ML-r2SCAN+rVV10 gives P213 CoSi(100) on P-6m2 ZrTe(11-20) (remark: this method failed a lab check) a work of separation of 2.29 J/m².

ML-r2SCAN+rVV10 predicts that VIr₃(100) (Pm3̄m)/AlN(101̄0) (P6₃mc) (remark: this method failed a lab check) has a work of separation of 3.28 J/m².

ML-r2SCAN+rVV10 predicts that Mo₂GaC(0001) (P6₃/mmc)/Ac(100) (Fm3̄m) (remark: this method failed a lab check) has a work of separation of 2.72 J/m².

ML-r2SCAN+rVV10 gives MoSi₂(001) (I4/mmm)/ZnO(112̄0) (P6₃mc) (remark: this method failed a lab check) a work of separation of 2.30 J/m².

ML-r2SCAN+rVV10 gives AlInP₂(001) (P4̄m2) [zincblende (100)]/ScAlCO(112̄0) (R3̄m) (remark: this method failed a lab check) a work of separation of 1.36 J/m².

ML-r2SCAN+rVV10 predicts that AlInAs₂(100) (P4̄m2) [zincblende (110)]/MnTe(112̄0) (P6₃/mmc) (remark: this method failed a lab check) has a work of separation of 0.99 J/m².

ML-r2SCAN+rVV10 predicts that SrSnO₃(001) (Pnma)/Rb₂O(110) (Fm3̄m), lattice match 2 (remark: this method failed a lab check) has a work of separation of 1.17 J/m².

ML-r2SCAN+rVV10 gives Nb₂AlC(0001) (P6₃/mmc)/FeF₂(101) (P4₂/mnm) (remark: this method failed a lab check) a work of separation of 2.54 J/m².

ML-r2SCAN+rVV10 predicts that CaMoO₄(001) (I4₁/a)/TaN(101̄0) (P6̄m2) (remark: this method failed a lab check) has a work of separation of 0.89 J/m².

ML-r2SCAN+rVV10 predicts that Bi₂OS₂(001) (P4/nmm)/La₂SiO₅(101̄) (P2₁/c) (remark: this method failed a lab check) has a work of separation of 0.56 J/m².

ML-r2SCAN+rVV10 predicts that Fm-3m PaN(111) on Fm-3m Cu(100), fit 4 (remark: this method failed a lab check) has a work of separation of 3.35 J/m².

ML-r2SCAN+rVV10 predicts that SrO(100) (Fm3̄m)/Sb₂Te(0001) (P3̄m1) (remark: this method failed a lab check) has a work of separation of 0.37 J/m².

ML-r2SCAN+rVV10 gives I4/mmm Mn2Au(110) on Pbca ZnAs(001) (remark: this method failed a lab check) a work of separation of 1.70 J/m².

ML-r2SCAN+rVV10 gives AlInAs₂(100) (P4̄m2) [zincblende (110)]/IrP₃(100) (Im3̄) (remark: this method failed a lab check) a work of separation of 1.58 J/m².

ML-r2SCAN+rVV10 predicts that AgScO₂(0001) (R3̄m)/WSe₂(0001) (P6₃/mmc), lattice match 2 (remark: this method failed a lab check) has a work of separation of 0.85 J/m².

ML-r2SCAN+rVV10 predicts that LaNi₂(100) (Fd3̄m)/TaON(111) (P2₁/c) (remark: this method failed a lab check) has a work of separation of 2.27 J/m².

ML-r2SCAN+rVV10 gives Na(111) (Im3̄m)/GaAs(111)B (F4̄3m) (remark: this method failed a lab check) a work of separation of 1.32 J/m².

ML-r2SCAN+rVV10 predicts that Ti₅Si₃(0001) (P6₃/mcm)/CoSi₂(111) (Fm3̄m) (remark: this method failed a lab check) has a work of separation of 3.50 J/m².

ML-r2SCAN+rVV10 predicts that Cu(111) (Fm3̄m)/BaSiF₆(112̄0) (R3̄m) (remark: this method failed a lab check) has a work of separation of 0.36 J/m².

ML-r2SCAN+rVV10 predicts that LiB₃O₅(100) (Pna2₁)/B₆As(101̄1) (R3̄m) (remark: this method failed a lab check) has a work of separation of 1.42 J/m².

ML-r2SCAN+rVV10 predicts that Ho(101̄0) (P6₃/mmc)/Mo₂GaC(0001) (P6₃/mmc) (remark: this method failed a lab check) has a work of separation of 3.69 J/m².

ML-r2SCAN+rVV10 gives Pd₂Si(101̄0) (P6̄2m)/CaMoO₄(112) (I4₁/a) (remark: this method failed a lab check) a work of separation of 0.90 J/m².

ML-r2SCAN+rVV10 gives CaSnO₃(101̄4) (R3̄)/Ag₂BaSnS₄(010) (I222) (remark: this method failed a lab check) a work of separation of 0.84 J/m².

ML-r2SCAN+rVV10 gives Hf(0001) (P6₃/mmc)/TlInS₂(101̄0) (P6₃/mmc) (remark: this method failed a lab check) a work of separation of 2.49 J/m².